Estimated by a model fitted to DFT

Formula; Functional; Remark; W_sep [J/m^2]
hexagonal LaCu2 (0001) with a trigonal Ti6O (0001) overlayer; estimated r2SCAN+rVV10; -; 3.63
Im-3m Cr(100) on P63/mmc Ti3SiC2(0001); estimated r2SCAN+rVV10; -; 4.67
tetragonal CuAu (001) with an orthorhombic PtGe2 (110) overlayer; estimated r2SCAN+rVV10; -; 2.85
orthorhombic LaInO3 (001) with a tetragonal PbClF (001) overlayer; estimated r2SCAN+rVV10; -; 0.64
tetragonal SnO2 (110) with an orthorhombic NbB (111) overlayer; estimated r2SCAN+rVV10; this method failed a lab check: work of separation; 2.34
orthorhombic NiB (110) with a cubic LaRu2 (100) overlayer; estimated r2SCAN+rVV10; -; 3.96
orthorhombic Y3TaO7 (100) with a tetragonal Cu2ZnGeS4 (110) overlayer; estimated r2SCAN+rVV10; -; 0.82
tetragonal Cu2ZnGeTe4 (001) with a cubic CuAu3 (100) overlayer; estimated r2SCAN+rVV10; this method failed a lab check: work of separation; 1.63
cubic ZrRu (110) with a monoclinic TaTe2 (20-1) overlayer; estimated r2SCAN+rVV10; -; 1.85
Fm-3m SrF2(111) on Fm-3m Rb2S(111); estimated r2SCAN+rVV10; -; 0.18
tetragonal SrS2 (112) with a cubic Cs (100) overlayer; estimated r2SCAN+rVV10; this method failed a lab check: work of separation; 0.86
orthorhombic PtGe (101) with a cubic CuS2 (110) overlayer; estimated r2SCAN+rVV10; -; 1.27